Rough figures, taken from calculations and perturbed at random

When the Sn-vacancy pair (Sn_In–V_In) in InP is calculated with approximate DFT-HSE06 (remark: Sn_In–v_In(+1) can rearrange into a lower defect; Sn_In–v_In(0) can rearrange into a lower defect; Sn_In–v_In can rearrange into a lower defect), the transition level above valence band (+1/0) is -0.06 eV. We ran approximate DFT-HSE06 on the vacancy-vacancy pair (V_La–V_O) in hexagonal La2O3 and found that its transition level above valence band (-2/-3) is 4.49 eV. We ran approximate DFT-HSE06 on C_i diffusion in ordered ferroelectric HfZrO4 (charge state -2) and found that its migration barrier (along [1 0 0]) is 1.12 eV. We ran approximate DFT-r2SCAN on Hf_i diffusion in bixbyite Sc2O3 (charge state +2, unpaired electrons: 2) and found that its migration barrier (in all three dimensions) is 2.25 eV. When Cl_i diffusion in GaN (charge state -1) is calculated with approximate DFT-HSE06, the migration barrier (within the (0 0 1) plane) is 1.34 eV. We ran approximate DFT-HSE06 on C on As's site next to Si on Ga's site in zinc-blende GaAs in F-43m and found that its binding energy (positive if they attract) (between neutral defects) is 1.99 eV. When Pt_i diffusion in β-Ga2O3 (charge state 0) is calculated with approximate DFT-r2SCAN, the migration barrier (along [0 1 0]) is 0.64 eV. When diffusion of the Mo_W-V_W complex in W is calculated with approximate DFT-r2SCAN, the migration barrier (in all three dimensions) is 1.97 eV. We ran approximate DFT-HSE06 on the Ca-Zr pair (Ca_Al–Zr_Al) in α-Al2O3 and found that its transition level above valence band (0/-1) is 6.89 eV. When the Y-Y pair (Y_Hf–Y_Hf) in monoclinic HfO2 in P2_1/c, #14 is calculated with approximate DFT-HSE06 (remark: the host may rearrange around Y_Hf–Y_Hf(+1); the host may rearrange around Y_Hf(+1)), the binding energy (positive if they attract) (Y_Hf(0) + Y_Hf(+1) → Y_Hf–Y_Hf(+1)) is 0.23 eV. We ran approximate DFT-HSE06 on the S-Zr pair (S_O–Zr_Si) in α-quartz SiO2 in P3_221, #154 and found that its binding energy (positive if they attract) (S_O(0) + Zr_Si(0) → S_O–Zr_Si(0)) is 0.45 eV. We ran approximate DFT-HSE06 on Li_i diffusion in wurtzite BeO (charge state +1) and found that its migration barrier (within the (0 0 1) plane) is 1.25 eV. We ran approximate DFT-r2SCAN on Na_i diffusion in bulk 2H-WS2 (charge state +1) (remark: r2SCAN's barrier changed by -0.16 eV from the smaller supercell to the larger, so it may not be converged in the cell's size) and found that its migration barrier (within the (0 0 1) plane) is 0.78 eV. When Ca on Al's site next to Si on Al's site in wurtzite AlN in P63mc is calculated with approximate DFT-HSE06, the binding energy (positive if they attract) (between neutral defects) is 5.51 eV. When interstitial vanadium diffusion in rutile GeO2 (charge state +3, unpaired electrons: 2) is calculated with approximate DFT-r2SCAN, the migration barrier (along [0 0 1]) is 0.84 eV. When the F-vacancy pair (F_Te–V_Cd) in CdTe is calculated with approximate DFT-HSE06, the binding energy (positive if they attract) (F_Te(+1) + v_Cd(0) → F_Te–v_Cd(+1)) is 0.58 eV.